Calculated results with some random noise added

Q: What does approximate HSE06 hybrid DFT give for the iron-fluorine pair (Fe_Ga–F_N) in GaN?
A: The binding energy (positive if they attract) (F_N(+2) + Fe_Ga(-1) → F_N–Fe_Ga(+1)) is 2.1 eV.

Q: What does approximate HSE06 hybrid DFT give for Ga on Si's site next to interstitial Na in α-quartz SiO2 in P3221?
A: The binding energy (positive if they attract) (Ga_Si(0) + Na_i(+1) → Ga_Si–Na_i(+1)) is 0.4 eV.

Task: estimate the approximate HSE06 hybrid DFT result for the magnesium-calcium pair (Mg_Al–Ca_Al) in alpha-Al₂O₃ (remark: the host may rearrange around Ca_Al–Mg_Al(+1)).
Answer: binding energy (positive if they attract) (Ca_Al(+1) + Mg_Al(0) → Ca_Al–Mg_Al(+1)) 0.9 eV

Q: What does approximate HSE06 hybrid DFT give for the hydrogen-boron pair (Hᵢ–B_Ga) in GaAs?
A: The binding energy (positive if they attract) (B_Ga(0) + H_i(+1) → B_Ga–H_i(+1)) is 0.22 eV.

Task: estimate the approximate HSE06 hybrid DFT result for Na on Zn's site next to Na on Zn's site in zinc-blende ZnS in F-43m.
Answer: binding energy (positive if they attract) (Na_Zn(-1) + Na_Zn(-1) → Na_Zn–Na_Zn(-2)) -0.51 eV

Task: estimate the approximate HSE06 hybrid DFT result for the strontium-niobium pair (Sr_Zr–Nb_Zr) in m-ZrO₂ (remark: the host may rearrange around Nb_Zr–Sr_Zr(+2); a lower state of Nb_Zr–Sr_Zr(+2) may be missing; the host may rearrange around Sr_Zr(0)).
Answer: binding energy (positive if they attract) (Nb_Zr(+1) + Sr_Zr(0) + h⁺ → Nb_Zr–Sr_Zr(+2)) 0.49 eV

Q: What does approximate HSE06 hybrid DFT give for the vacancy-fluorine pair (V_Hf–F_O) in monoclinic HfO₂ in No. 14 (remark: the host may rearrange around F_O–v_Hf(+1); the host may rearrange around v_Hf(0))?
A: The binding energy (positive if they attract) (F_O(+1) + v_Hf(0) → F_O–v_Hf(+1)) is 0.04 eV.

Q: What does approximate HSE06 hybrid DFT give for the vacancy-gallium pair (V_Mg–Ga_Mg) in MgO?
A: The binding energy (positive if they attract) (Ga_Mg(+1) + v_Mg(-1) → Ga_Mg–v_Mg(0)) is 0.74 eV.

Q: What does approximate HSE06 hybrid DFT give for Ga on Si's site next to interstitial Si in diamond cubic Si in Fd-3m (remark: Ga_Si–Si_i(+1) has rearranged away from the named sites)?
A: The binding energy (positive if they attract) (Fermi level at the conduction band's bottom) is 0.64 eV.

Task: estimate the approximate HSE06 hybrid DFT result for the oxygen-nitrogen pair (O_N–N_O) in Si₂N₂O in No. 36.
Answer: binding energy (positive if they attract) (N_O(-1) + O_N(+1) → N_O–O_N(0)) 1.2 eV

Q: What does approximate HSE06 hybrid DFT give for Al on Si's site next to Y on Hf's site in HfSiO4 in I41/amd?
A: The binding energy (positive if they attract) (Al_Si(-1) + Y_Hf(-1) → Al_Si–Y_Hf(-2)) is -0.22 eV.

Q: What does approximate HSE06 hybrid DFT give for F on O's site next to a vacancy of O in alpha-quartz GeO2 in P3121 (remark: F_O–v_O(+3) may not be converged)?
A: The binding energy (positive if they attract) (F_O(+1) + v_O(+2) → F_O–v_O(+3)) is -0.38 eV.